# Values estimated by a neural network for real and hypothetical materials (not calculations)

Task: estimate the ML-r²SCAN+rVV10 result for the monolayer MoSSe (Se side down)/Cd(10-10) interface.
Answer: unrelaxed W_sep 0.43 J m-2

Task: estimate the ML-r²SCAN+rVV10 result for the monolayer SnO/VTe2 interface.
Answer: unrelaxed W_sep 0.23 J m-2

Q: What does ML-r²SCAN+rVV10 give for the monolayer PtTe2/Ru(10-11) interface?
A: The unrelaxed W_sep is 2.10 J m-2.

Task: estimate the ML-r²SCAN+rVV10 result for monolayer MoSSe (S side down) on PdTe2.
Answer: unrelaxed W_sep 0.29 J m-2

Task: estimate the ML-r²SCAN+rVV10 result for the monolayer ZrNCl/Ag(111) interface.
Answer: unrelaxed W_sep 0.42 J m-2

Task: estimate the ML-r²SCAN+rVV10 result for the monolayer Bi2Se3/Td-WTe2 interface.
Answer: unrelaxed W_sep 0.25 J m-2

Q: What does ML-r²SCAN+rVV10 give for the monolayer α-In2Se3 (octahedral In down)/Os(0001) interface?
A: The unrelaxed W_sep is 2.54 J m-2.

Task: estimate the ML-r²SCAN+rVV10 result for the monolayer α-In2Se3 (tetrahedral In down)/Ni(111) interface.
Answer: unrelaxed W_sep 1.28 J m-2

Task: estimate the ML-r²SCAN+rVV10 result for monolayer arsenene on Pb(110).
Answer: unrelaxed W_sep 0.42 J m-2

Q: What does ML-r²SCAN+rVV10 give for the monolayer MoSi2N4/TiC(100) interface?
A: The unrelaxed W_sep is 0.39 J m-2.

Q: What does ML-r²SCAN+rVV10 give for monolayer HfS2 on VN(100)?
A: The unrelaxed W_sep is 0.75 J m-2.

Q: What does ML-r²SCAN+rVV10 give for the monolayer GaSe/Ru(10-11) interface?
A: The unrelaxed W_sep is 1.23 J m-2.

Task: estimate the ML-r²SCAN+rVV10 result for the monolayer PtTe2/Sn(101) interface.
Answer: unrelaxed W_sep 0.53 J m-2

Task: estimate the ML-r²SCAN+rVV10 result for the monolayer ZrNCl/Bi(0001) interface.
Answer: unrelaxed W_sep 0.21 J m-2

Q: What does ML-r²SCAN+rVV10 give for the monolayer BiOI/Tl(10-10) interface?
A: The unrelaxed W_sep is 0.32 J m-2.

Q: What does ML-r²SCAN+rVV10 give for the monolayer WSSe (Se side down)/RuAl(110) interface?
A: The unrelaxed W_sep is 1.12 J m-2.